A fitted model's guesses for known or invented materials (not calculations).

When CrO₄Zr in #1 is calculated with ML-r²SCAN+U, the effective hole mass is 4.6 m_e. We ran ML-HSE06+SOC on AlP0.6875Sb0.3125/In0.4375Ga0.5625As0.125P0.875 on GaAs(001) (remark: this method failed a lab check) and found that its valence band offset Ev(AlP₀.₆₈₇₅Sb₀.₃₁₂₅) − Ev(In₀.₄₃₇₅Ga₀.₅₆₂₅As₀.₁₂₅P₀.₈₇₅) is 0.24 eV. We ran ML-r²SCAN+rVV10 with HSE06 band edges on an YAg(110) (Pm3̄m)/AlGaN₂(100) (Pmc2₁) [wurtzite (11-20)] stack (remark: this method failed a lab check) and found that its electron barrier height is 1.94 eV. When BaMgV2NiO8 in P21 is calculated with ML-HSE06, on the structure from r²SCAN, the high-frequency dielectric constant is 3.48. When Ca₂Mn₂Pt₂Sn₄Zn in #63 is calculated with ML-r²SCAN, the plasma frequency ωp is 2.96 eV. We ran ML-r²SCAN+rVV10 on a-Si₀.₈₅B₀.₁₅O₀.₇₈₉N₀.₇₅₈ (remark: a learned potential made the glass) and found that its energy of formation from the elements is -1.88 eV per atom. We ran ML-r²SCAN on CaIr₄Si₃ in #123 and found that its formation energy from the elements is -0.85 eV per atom. When Mo(110) on C(110) (diamond structure) is calculated with ML-r²SCAN+rVV10 with HSE06 band edges, the electron barrier height is 4.14 eV. We ran an ML model of the study of adsorption in HSE06 (starting from r²SCAN's structures) on the (100) surface plane of half-Heusler HoNiSb and found that its adsorption energy E_ads of CO calculated with the HSE06 hybrid functional is -1.85 eV. When Sc6AuSb in Pm-3 is calculated with ML-r²SCAN, the predicted band gap is 0.00 eV. When Bi₃CrGd₂O₉ in #14 is calculated with ML-r²SCAN, the electron band mass is 0.91 m_e. When the a-SiO₂/a-HfO₂ interface with B–Fe oxide interlayer (cation ratio 75:25) is calculated with ML-r²SCAN (remark: a learned potential made the glass; this method failed a lab check; the HfO2 is largely crystalline), the threshold voltage shift ΔVth is -0.168 V. When the BaSn₀.₅Zr₀.₅O₃–LaScO₃ heterointerface grown on BaSn₀.₇₅Ge₀.₂₅O₃(001) is calculated with an ML model of a dielectric-dependent hybrid+SOC (remark: this method failed a lab check), the valence band offset Ev(BaZr₀.₅Sn₀.₅O₃) − Ev(LaScO₃) is -0.52 eV. When Ga₂O₄Pb in #164 is calculated with ML-G0W0 with spin-orbit coupling, the predicted band gap is 4.28 eV. When the (100) surface plane of Fe₂NNb₄ in #227 is calculated with ML-r²SCAN, the work function φ is 3.75 eV. When Fe₄Sc₄Si₆Zn in #62 is calculated with ML-GGA-PBEsol, the bulk elastic modulus is 148 GPa. When Pm-3m PrMg(110) on Pnma SrHfO3(001), fit 3 is calculated with ML-r²SCAN+rVV10 with HSE06 band edges (remark: this method failed a lab check; 4f levels left out), the electron barrier height is 1.04 eV. When the (001) surface plane of CuGdKO₃ in #11 is calculated with ML-r²SCAN+U+rVV10, the ionization potential is 2.80 eV. When a P vacancy (V_P) in CdIn₂P₄Si in #121 is calculated with ML-r²SCAN+rVV10 with HSE06 band edges (remark: further charges may be stable), the (+/0) donor level above the valence band is 1.09 eV. When a film of BaMg₂P₂(0001) (P3̄m1) on ZnO(0001)B (P6₃mc), fit 3 is calculated with ML-r²SCAN+rVV10 with HSE06 band edges, the valence band offset Ev(BaMg₂P₂) − Ev(ZnO) is 1.74 eV. We ran ML-r²SCAN on Cl₆ErGdLi in #133 and found that its bulk elastic modulus is 37.0 GPa. We ran ML-r²SCAN on AgNZr₂ in #166 and found that its formation energy from the elements is -0.99 eV per atom. We ran ML-r²SCAN+rVV10 with HSE06 band edges on Mo(110) on a ZnTiO₃(0001) substrate and found that its electron barrier height is 1.08 eV. We ran ML-r²SCAN with HSE06 band edges on an Ag antisite on the Ca site (Ag_Ca) in Ag₅Ca₂LaS₆ in #12 (remark: further charges may be stable) and found that its (0/−) acceptor level above the valence band is 0.16 eV.